Q: What does ML-r2SCAN with HSE06 band edges give for AlN(10-10) contacted by Nb3Te (remark: this method failed a lab check)?
A: The n-type Schottky barrier height is 2.54 eV.

Task: estimate the ML-r2SCAN with HSE06 band edges result for SiGe(110) contacted by TaRh3 (remark: this method failed a lab check).
Answer: n-type Schottky barrier height 0.76 eV

Q: What does ML-r2SCAN with HSE06 band edges give for O-terminated diamond(001) contacted by ZrZn2 (remark: this method failed a lab check)?
A: The n-type Schottky barrier height is 3.24 eV.

Q: What does ML-r2SCAN with HSE06 band edges give for AlN(000-1) contacted by Ca2In (remark: this method failed a lab check)?
A: The n-type Schottky barrier height is 2.44 eV.

Q: What does ML-r2SCAN with HSE06 band edges give for BAs(001) contacted by WIr (remark: this method failed a lab check)?
A: The n-type Schottky barrier height is 1.34 eV.

Task: estimate the ML-r2SCAN with HSE06 band edges result for Ta2B on CdTe(001) (remark: this method failed a lab check).
Answer: n-type Schottky barrier height 0.42 eV

Task: estimate the ML-r2SCAN with HSE06 band edges result for Cd2SeTe(001) contacted by TaRh3 (remark: this method failed a lab check).
Answer: n-type Schottky barrier height 0.18 eV

Q: What does ML-r2SCAN with HSE06 band edges give for YNi3 on AlAs(001) (remark: this method failed a lab check)?
A: The n-type Schottky barrier height is 0.54 eV.

Task: estimate the ML-r2SCAN with HSE06 band edges result for AlN(0001) contacted by TaB2 (remark: this method failed a lab check).
Answer: n-type Schottky barrier height 2.74 eV

Task: estimate the ML-r2SCAN with HSE06 band edges result for HfNi2Ga on Si(001), with segregated In (remark: this method failed a lab check).
Answer: n-type Schottky barrier height 0.42 eV

Task: estimate the ML-r2SCAN with HSE06 band edges result for ZnO(000-1) contacted by ScAl3 (remark: this method failed a lab check).
Answer: n-type Schottky barrier height -0.13 eV

Task: estimate the ML-r2SCAN with HSE06 band edges result for Si(001) contacted by TiZn2 (remark: this method failed a lab check).
Answer: n-type Schottky barrier height 0.32 eV

Q: What does ML-r2SCAN with HSE06 band edges give for CdTe(110) contacted by PtAl2 (remark: this method failed a lab check)?
A: The n-type Schottky barrier height is 0.13 eV.

Q: What does ML-r2SCAN with HSE06 band edges give for diamond(110) contacted by Ti2AlC (remark: this method failed a lab check)?
A: The n-type Schottky barrier height is 4.48 eV.

Q: What does ML-r2SCAN with HSE06 band edges give for Ge(110) contacted by NiSi2 (remark: this method failed a lab check)?
A: The n-type Schottky barrier height is 0.54 eV.

Task: estimate the ML-r2SCAN with HSE06 band edges result for AlGaAs2(001) contacted by VB2 (remark: this method failed a lab check).
Answer: n-type Schottky barrier height 0.86 eV

Q: What does ML-r2SCAN with HSE06 band edges give for Si(001) contacted by ScRu, with interfacial P (remark: this method failed a lab check)?
A: The n-type Schottky barrier height is 0.26 eV.

Q: What does ML-r2SCAN with HSE06 band edges give for LaTe on CdS(0001) (remark: this method failed a lab check)?
A: The n-type Schottky barrier height is -0.36 eV.

Task: estimate the ML-r2SCAN with HSE06 band edges result for diamond(001) contacted by HfSn (remark: this method failed a lab check).
Answer: n-type Schottky barrier height 3.87 eV

Q: What does ML-r2SCAN with HSE06 band edges give for AlAs(001) contacted by PdAs2 (remark: this method failed a lab check)?
A: The n-type Schottky barrier height is 1.09 eV.

Task: estimate the ML-r2SCAN with HSE06 band edges result for AlSb(110) contacted by Nb3Ga2 (remark: this method failed a lab check).
Answer: n-type Schottky barrier height 0.87 eV

Task: estimate the ML-r2SCAN with HSE06 band edges result for Si(001) contacted by MgB2, with interfacial Li (remark: this method failed a lab check).
Answer: n-type Schottky barrier height 0.35 eV

Q: What does ML-r2SCAN with HSE06 band edges give for β-Ga2O3(001) contacted by MgLa (remark: this method failed a lab check)?
A: The n-type Schottky barrier height is -0.13 eV.

Q: What does ML-r2SCAN with HSE06 band edges give for BeTe(110) contacted by HfPt3 (remark: this method failed a lab check)?
A: The n-type Schottky barrier height is 1.79 eV.

Q: What does ML-r2SCAN with HSE06 band edges give for 6H-SiC(000-1) contacted by HfC (remark: this method failed a lab check)?
A: The n-type Schottky barrier height is 0.13 eV.

Q: What does ML-r2SCAN with HSE06 band edges give for F-terminated diamond(001) contacted by Ni3Al (remark: this method failed a lab check)?
A: The n-type Schottky barrier height is 1.41 eV.

Task: estimate the ML-r2SCAN with HSE06 band edges result for Ta2Ni on N-terminated diamond(001) (remark: this method failed a lab check).
Answer: n-type Schottky barrier height 3.44 eV

Task: estimate the ML-r2SCAN with HSE06 band edges result for SiGe(001) contacted by Ag3Sn (remark: this method failed a lab check).
Answer: n-type Schottky barrier height 0.76 eV

Task: estimate the ML-r2SCAN with HSE06 band edges result for GaN(0001) contacted by Ta5As4 (remark: this method failed a lab check).
Answer: n-type Schottky barrier height 0.65 eV

Task: estimate the ML-r2SCAN with HSE06 band edges result for Si(001) contacted by Ta2Co, with interfacial C (remark: this method failed a lab check).
Answer: n-type Schottky barrier height 0.52 eV

Task: estimate the ML-r2SCAN with HSE06 band edges result for 6H-SiC(0001) contacted by La4Rh3 (remark: this method failed a lab check).
Answer: n-type Schottky barrier height 0.89 eV

Task: estimate the ML-r2SCAN with HSE06 band edges result for ZnO(0001) contacted by Eu (remark: this method failed a lab check).
Answer: n-type Schottky barrier height -0.34 eV